At the ML-HSE06 hybrid DFT level, Mg2Sn2PbO8 (P2_1) shows an estimated VBM–CBM gap of 2.81 eV. According to ML-r2SCAN with HSE06 band edges, a substitutional europium impurity at the lanthanum site (Eu_La) in LaV3O9 (P2_1/m) (at the allowed chemical potentials that minimize its formation energy) (remark: further charges may be stable) has a formation energy with the Fermi level at midgap of 0.59 eV. According to ML-r2SCAN+rVV10, Ga3CrTe6 (P2/c) has an estimated VBM–CBM gap of 0.14 eV. According to ML-r2SCAN meta-GGA, Zr3Ti2Cu4Ge2Rh2 (P-6m2) has a formation energy per atom of -0.55 eV per atom.